Machine-learning estimates, not calculations

1. tetragonal Ba2Nb5O9(001) on a cubic LaSb(100) substrate: estimated r2SCAN+rVV10 work of interfacial separation 0.81 J/m2
2. tetragonal Ta3B2(110) on a hexagonal Ru2B3(10-10) substrate: estimated r2SCAN+rVV10 work of interfacial separation 5.59 J/m2
3. Pbam PbZrO3(100) on P-4m2 InGaAs2(100) [zincblende (110)]: estimated r2SCAN+rVV10 work of interfacial separation 0.75 J/m2
4. rhombohedral Sr2NI(10-14) on a cubic BaSnO3(110) substrate: estimated r2SCAN+rVV10 work of interfacial separation 0.9 J/m2
5. trigonal Co2AlSi2(0001) on an orthorhombic HfSi(001) substrate: estimated r2SCAN+rVV10 work of interfacial separation 3.61 J/m2
6. cubic KHgF3(110) on a cubic NaCl(110) substrate: estimated r2SCAN+rVV10 work of interfacial separation 0.62 J/m2
7. hexagonal YB2(11-20) on a fcc Pd(111) substrate: estimated r2SCAN+rVV10 work of interfacial separation 4.1 J/m2
8. orthorhombic ScAlO3(100) on a half-Heusler LiZnN(110) substrate: estimated r2SCAN+rVV10 work of interfacial separation 1.9 J/m2